Values estimated by a neural network for real and hypothetical materials (not first-principles results).

Crystal & Symmetry & Method & Largest principal plasma frequency [eV] \\
\hline
RhRuSbO6 & P-31c & ML-r²SCAN & 1.19 \\
orthorhombic Fe$_{24}$Mg$_6$Y$_3$La$_5$ & Pmm2 & ML-r²SCAN & 2.40 \\
monoclinic Al$_{23}$Co$_6$Yb$_4$ & C2/m & ML-r²SCAN & 3.04 \\
orthorhombic AgTaLa & Fddd & ML-r²SCAN & 3.14 \\
Ba2Ag3ZnP4 & P-4m2 & ML-r2SCAN+rVV10 & 4.93 \\
tetragonal Au$_{11}$Pd$_6$Ga$_2$In & P4/mmm & ML-r²SCAN & 5.71 \\
monoclinic TiHf$_5$C$_6$ & C2/m & ML-r²SCAN & 3.73 \\
tetragonal TaTe$_9$In$_2$ & P4/mmm & ML-r²SCAN & 3.48 \\
orthorhombic Zn$_{13}$Te$_3$ & Amm2 & ML-r²SCAN & 5.02 \\
Al4Co5In & P4/mmm & ML-r²SCAN & 3.81 \\
hexagonal Y$_3$Hf$_3$Sc & P6$_3$/m & ML-r²SCAN & 2.85 \\
orthorhombic In$_5$Au$_7$Y & Imm2 & ML-r²SCAN & 4.70 \\
tetragonal MnCd$_4$Se$_5$ & I4/mmm & ML-r2SCAN+rVV10 & 1.53 \\
Hf2NbRh5 & Pbam & ML-r²SCAN & 3.33 \\
rhombohedral Cu$_8$MgY$_3$ & R3m & ML-r²SCAN & 3.73 \\
trigonal Sn$_3$Ca$_9$N$_2$ & P$\bar{3}$m1 & ML-r²SCAN & 2.33 \\
tetragonal Ge$_4$BiS$_3$ & I4/mmm & ML-r2SCAN+rVV10 & 4.33 \\
orthorhombic Sn$_2$AgLi$_6$ & Immm & ML-r²SCAN & 4.58 \\
orthorhombic Nb$_3$CaC$_4$ & Cmmm & ML-r²SCAN & 4.58 \\
monoclinic AlZnCu$_6$Sr$_2$ & C2/m & ML-r²SCAN & 4.56 \\
orthorhombic Sn$_3$Rh & Cmcm & ML-r²SCAN & 4.75 \\
Ta4Pd3Pt & Pmma & ML-r²SCAN & 5.76 \\
ZrGe4 & Pnma & ML-r²SCAN & 3.86 \\
monoclinic AuIrNi$_2$Sc$_4$ & C2/c & ML-r²SCAN & 4.48 \\
hexagonal GaNi$_4$La & P$\bar{6}$m2 & ML-r²SCAN & 4.35 \\
SrAg8As4 & I4/m & ML-r²SCAN & 3.85 \\
tetragonal ScCo$_8$ & I4/mmm & ML-r²SCAN & 4.84 \\
monoclinic InY$_6$S$_5$ & C2/m & ML-r2SCAN+rVV10 & 4.00 \\
YHf2Ir9 & R-3m & ML-r²SCAN & 3.28 \\
LiLuGe & P-62m & ML-r²SCAN & 1.32 \\
rhombohedral SbPd$_4$ZnAl$_2$ & R$\bar{3}$m & ML-r²SCAN & 6.15 \\
V3Rh6Ti2 & P-1 & ML-r²SCAN & 2.59 \\